Machine-learning estimates, not calculations

quartz-type GeO2, complex of Zr substituting for Ge and C substituting for O (ZrGe–CO) by surrogate HSE06 hybrid DFT (remark: shallow levels aren't counted) => transition level above valence band (0/-1) 3.82 eV
ferroelectric orthorhombic HfO2, complex of the Na interstitial and N substituting for O (Na_i–N_O) by surrogate HSE06 hybrid DFT => binding energy (positive if they attract) (Fermi level at mid-gap) 0.32 eV
quartz (O2Si) (P3221, trigonal), complex of an O self-interstitial and Mg substituting for Si (O_i–Mg_Si) by ML-HSE06 hybrid DFT => binding energy (positive if they attract) (Fermi level at mid-gap) 1.11 eV
monoclinic O2Zr (P21/c, monoclinic), complex of P substituting for O and Ca substituting for Zr (PO–CaZr) by estimated HSE06 hybrid DFT => binding energy (positive if they attract) (Ca_Zr(-2) + P_O(+2) → Ca_Zr–P_O(0)) 1.42 eV
AsGa (F-43m, cubic), Nb interstitial migration, zinc-blende, 3+ charge state by estimated HSE06 hybrid DFT => migration barrier 1.74 eV
diamond cubic Si (Fd-3m, cubic), complex of the Co interstitial and a substitutional Cr atom (Co_i–Cr_Si) by ML-estimated HSE06 hybrid DFT (remark: shallow levels aren't counted) => transition level above valence band (+1/0) 1.06 eV
diamond-cubic Ge, complex of a substitutional Na atom and a substitutional In atom (NaGe–InGe) by estimated HSE06 hybrid DFT => binding energy (positive if they attract) (In_Ge(-1) + Na_Ge(+1) → In_Ge–Na_Ge(0)) 1.08 eV
α-Al2O3, complex of the vanadium interstitial and Zn substituting for Al by surrogate HSE06 hybrid DFT => binding energy (positive if they attract) (Zn_Al(-1) + vanadium_i(+2) → Zn_Al–vanadium_i(+1)) 1.28 eV